Hint: Ca3SbP has an ML-estimated electron affinity E_A of 2.30 electron volts. The ML-estimated electron affinity of CdRb₃I₅ is roughly 2.54 eV.